Estimates, from a fitted model

# ML-estimated hardness [HV]; ML-estimated volume per atom [Å³/atom]; ML-estimated Debye temperature [K]
YbGePd3 is 410 16.42 200
MnErCuS3 is 270 19.85 270
ScSmCuSe3 is 290 21.9 260
SbF5 (antimony pentafluoride) is 150 15.06 230
LiLaSn is 260 26.7 260
TlPd0.96Au0.04 is 220 19.67 190
Mn2.15Ir5B1.8Ge0.2 is 722 12.52 300
cubic Ge0.85Sn0.15Si2N4 (space group Fd-3m) is 2500 9.97 870
Ti0.94Zr0.06 is 250 17.93 380
Os0.52Ru0.48 is 533 13.77 500
NiSbTe is 509 20.9 260
Mo0.92Nb0.08 is 380 15.66 440
CrRuCoGe is 743 12.59 330
AlSb3V5 is 500 16.97 340
YMnB4 is 2300 9.70 840
GdFe4Sn2 is 480 16.87 300
KTa(SiO3)3 is 800 14.25 480
Ca13.44Hf0.56Si19 is 480 22.4 430
Zn2Fe3Se4 is 270 19.78 230
S5O2 is 140 22.1 200
Mg2SiIr2Pd4 is 615 14.56 260
BrH4H2PO4 (space group I-42d) is 78 11.54 260
Be0.3Hg0.7Se is 110 24.3 180
cubic Ta0.97Re0.03 (space group Im-3m) is 180 17.97 260
Tl2Si(AsO3)2 is 240 16.89 230
Mn2.66Rh4IrB2 is 612 12.23 340
monoclinic MnAsSe (space group P2_1/c) is 260 20.4 250
Mo5B3 is 2200 11.59 590
hexagonal DyFe2.55Al0.45 (space group P6_3/mmc) is 597 16.01 320
trigonal Mg2.97Y0.03Sb2 (space group P-3m1) is 63 26.3 230
SmNiS is 460 18.02 310
Ca3Ga2Ti6O18 is 761 11.53 560